Estimates, from a fitted model

For each compound: ML-estimated highest phonon frequency [meV]; ML-estimated formation enthalpy [eV/atom]; ML-estimated heat conductivity [W/(m K)]; ML-estimated melting temperature [K]; ML-estimated volume per atom V₀ [Å³/atom]
Sc7MnCl12: 43.0 -2.1 1.43 1046 23
NdAgSe2: 22.3 -1.4 0.92 1459 25
Ag2TeH6SeO10: 288 -0.9 0.86 581 11.4
PtRb: 28.1 -0.11 14.9 1045 33
VCe3LiO9: 98.3 -3.3 2.91 1745 13.4
P2N3: 150 -0.31 39.8 1273 9.9
Na4Be2SiI4O16: 126 -1.5 0.93 869 13.9
HgC1.84Ce0.16S2N2: 254 0.16 1.48 559 21
Hf0.41Zr0.59SiO4: 127 -3.5 9.9 2204 10.9
CsMg0.2W1.8O6: 125 -2.3 1.65 1294 15.6
SnAg2FeSe4: 29.4 -0.31 0.72 978 26
Eu2OS2 [I4/mmm]: 51.0 -2.6 2.13 1796 20
NaMnBi5Se9: 23.6 -0.48 0.75 1014 27
Ti3Ba2O8 [C2/m]: 97.1 -3.4 2.25 1830 13.5
V2Mn4O9 [Pbam]: 103 -2.3 2.74 1494 11.8
Al0.12Ga0.361Cu0.019In0.5P: 51.6 -0.43 7.4 1309 23